Approximate values: calculated results with some random noise added.

Density functional theory with approximate r2SCAN meta-GGA puts the migration barrier (in all three dimensions) for O_i diffusion in ZnTe (q=-2) at about 2.1 eV.
Result for H_i diffusion in rutile GeO2 (q=+1), approximate HSE06 hybrid DFT level, migration barrier (along [0 0 1]): about 0.86 eV.
The approximate HSE06 hybrid DFT functional places the migration barrier (within the (0 0 1) plane) for Hf_i diffusion in ZnO (q=+4) at 1.76 eV.
With the approximate r2SCAN meta-GGA functional, the migration barrier (in all three dimensions) for diffusion of P-site N via P vacancies in GaP (q=-1) works out to about 2.8 eV.
We consider Au_i diffusion in GaN (q=+1), for which the approximate r2SCAN meta-GGA migration barrier (within the (0 0 1) plane) is 0.93 eV.
If approximate HSE06 hybrid DFT is used for P_i diffusion in rhombohedral LiTaO3 (q=+5) (remark: In r2SCAN a form with the displaced host atom further from the guest, or the host further rearranged, lies up to 1.1 eV below the lowest compact form; The lowest form's or the saddle's largest moves, in the smaller cell and then in HSE06, add up to over 0.8 Å, so HSE06's value is less sure), the resulting migration barrier (in all three dimensions) is about 2.50 eV.
With approximate r2SCAN meta-GGA, the migration barrier (along [1 1 1]) for Ru_i diffusion in garnet Y3Al5O12 (q=+1, unpaired electrons: 1) is about 0.65 eV.
